| crystal | space group | method | largest intraband plasma frequency [eV] |
|---|---|---|---|
| Ni2CuMn3Sb2As4 | #6 | ML-r2SCAN meta-GGA | 3.76 |
| Hf2Co3 | Immm | ML-r2SCAN meta-GGA | 3.55 |
| Zn5CuLa2 | #63 | ML-r2SCAN meta-GGA | 3.61 |
| VCoNiZn | P4mm | ML-r2SCAN meta-GGA | 4.00 |
| ordered Zr0.5Ti0.5CoSi0.5Ge0.5 | #63 | ML-r2SCAN meta-GGA | 2.84 |
| Y8Bi2Te9Pd3Pt4 | #63 | ML-r2SCAN+rVV10 | 2.62 |
| Ti3Ta13As4C10 | #66 | ML-r2SCAN meta-GGA | 3.46 |
| ZnTa4Si | #124 | ML-r2SCAN meta-GGA | 4.48 |
| Ni3Ta6SrGe5 | #99 | ML-r2SCAN meta-GGA | 3.19 |
| NiAu3Sb | #166 | ML-r2SCAN meta-GGA | 4.98 |
| Ca2LaY | P4mm | ML-r2SCAN meta-GGA | 1.92 |
| CuPd2Ta | #139 | ML-r2SCAN meta-GGA | 3.03 |
| NiTeSe | #156 | ML-r2SCAN+rVV10 | 4.90 |
| Ga6Mg2Y | #71 | ML-r2SCAN meta-GGA | 4.99 |
| Ta3InRu4 | Pmmm | ML-r2SCAN meta-GGA | 4.51 |
| La2ZnAg2PRh2 | #139 | ML-r2SCAN meta-GGA | 3.78 |